Estimated by a model fitted to DFT

According to ML-predicted r²SCAN+rVV10, Co (0001) on a MoO3 (100) substrate (remark: this method failed a lab check: a work of adhesion's change between two substrates) has a W_sep of 1.35 J/m^2.
At the ML-predicted r²SCAN+rVV10 level, Fd-3m Lu2Sn2O7(110) on Fm-3m Li2Se(111) shows a W_sep of 0.94 J/m^2.
At the ML-predicted r²SCAN+rVV10 level, Sn (100) covered by Nb (111) shows a W_sep of 3.03 J/m^2.
At the ML-predicted r²SCAN+rVV10 level, NbAs2 (20-1) covered by Ta2Se3 (10-1) shows a W_sep of 0.64 J/m^2.